Machine-learning estimates, not calculations

When a La₂BiO₂(101) (I4/mmm)/TiB(101) (Pnma) junction is calculated with surrogate r2SCAN+rVV10, the interface separation energy is 2.58 J/m^2.

When a CrB₄(001) (Pnnm)/TiO₂(101) (I4₁/amd) junction is calculated with surrogate r2SCAN+rVV10 (remark: this method failed a lab check: work of separation), the interface separation energy is 1.53 J/m^2.

We ran surrogate r2SCAN+rVV10 on Fm-3m Cu(111) on P63/mmc NiSb(0001) and found that its interface separation energy is 3.02 J/m^2.

We ran surrogate r2SCAN+rVV10 on a Sr₂In₂O₅(100) (Ima2)/CrN(100) (Fm3̄m) junction and found that its interface separation energy is 1.95 J/m^2.

We ran surrogate r2SCAN+rVV10 on a PbSe(110) (Fm3̄m)/FeSe₂(001) (Pnnm) junction and found that its interface separation energy is 0.69 J/m^2.

We ran surrogate r2SCAN+rVV10 on a VNi₃(112) (I4/mmm)/As(0001) (R3̄m) junction and found that its interface separation energy is 2.04 J/m^2.

When a Nb₃Al₂C(100) (P4₁32)/OsAl₂(001) (I4/mmm) junction is calculated with surrogate r2SCAN+rVV10 (remark: this method failed a lab check: work of separation), the interface separation energy is 3.73 J/m^2.

We ran surrogate r2SCAN+rVV10 on a Pt₅Se₄(001) (P2₁/c)/Mn₂Au(001) (I4/mmm) junction and found that its interface separation energy is 2.26 J/m^2.